Estimates for ideal, clean interfaces

With ML-estimated r2SCAN+rVV10, we obtain for cubic YPo (100) on top of body-centered cubic tungsten (110) a work of separation W_sep of 1.97 J/m².
Calculations on hexagonal tantalum diboride (10-12) on top of hexagonal Mo2GaC (0001) with ML-estimated r2SCAN+rVV10 yield a work of separation W_sep of 4.46 J/m².
Calculations on monoclinic molybdenum dioxide (100) on top of hexagonal beryllium oxide (0001)B with ML-estimated r2SCAN+rVV10 (remark: this method failed a lab check: work of separation) yield a work of separation W_sep of 1.31 J/m².
With ML-estimated r2SCAN+rVV10, we obtain for hexagonal cobalt (10-11) on top of orthorhombic RuGa2 (001) (remark: this method failed a lab check: work of separation) a work of separation W_sep of 3.91 J/m².
With ML-estimated r2SCAN+rVV10, we obtain for A15 trichromium silicide (100) on top of monoclinic arsenic trisulfide (010) (remark: this method failed a lab check: work of separation) a work of separation W_sep of 2.57 J/m².
With ML-estimated r2SCAN+rVV10, we obtain for Pnma PtGe(101) on Pm-3m MgAg(100) a work of separation W_sep of 2.6 J/m².
Calculations on palladium (001) deposited on lanthanum oxyorthosilicate (100) with ML-estimated r2SCAN+rVV10 (remark: this method failed a lab check: a work of adhesion's change between two substrates) yield a work of separation W_sep of 1.13 J/m².
With ML-estimated r2SCAN+rVV10, we obtain for tetragonal Ti5Se4 (110) on top of cubic iron (111) a work of separation W_sep of 1.98 J/m².